bilayer SbI2 was studied in ML-r²SCAN+rVV10 (remark: this method failed a lab check), where its work of separation equals 0.208 J/m².
Within ML-r²SCAN+rVV10, bilayer CoBi₂Se₄ (remark: this method failed a lab check) is found to have a work of separation of 0.317 J/m².
bilayer Zr₅As₂Te₄ was studied in ML-r²SCAN+rVV10 (remark: this method failed a lab check), where its work of separation equals 0.382 J/m².
bilayer SiAs₂ was studied in ML-r²SCAN+rVV10 (remark: this method failed a lab check), where its work of separation equals 0.291 J/m².